A fitted model's guesses for possibly hypothetical materials (not first-principles results)

Calculations on ScB2 on 6H-SiC(000-1) with ML-r2SCAN with HSE06 band edges (remark: this method failed a lab check) yield an electron barrier of 0.52 eV.